Within ML-r2SCAN, the Ge_Zn + Zn_Ge antisite pair in ZnMnGe2O6 [No. 15] (charge: 0) is found to have an energy to exchange two nearby atoms of 1.11 eV.

A Be-on-Cu antisite (BeCu) in Cu2BeGeS4 [No. 121] was studied in ML-HSE06 (remark: further charges may be stable), where its transition level above valence band (+1/0) equals 1.40 eV.